ML estimates for possibly hypothetical materials (not first-principles results).

At the ML-r2SCAN level, Va_{O}⁰ in Na₂Pt₃Sb₂O₁₂ in No. 2 (O-rich growth conditions) shows a defect formation energy of 2.3 eV.

According to ML-r2SCAN, Va_{Sn}⁰ in Sn₃Ge₃RuO₁₄ in No. 71 (Sn-rich growth conditions) has a defect formation energy of 8.2 eV.

According to ML-r2SCAN, a neutral S vacancy in Ag2CdSnS4 in Pmn21 (S-rich) has a defect formation energy of 1.6 eV.

According to ML-r2SCAN, Va_{Y}⁰ in NbTe₂Y₆ in No. 136 (Y-rich growth conditions) has a defect formation energy of 1.2 eV.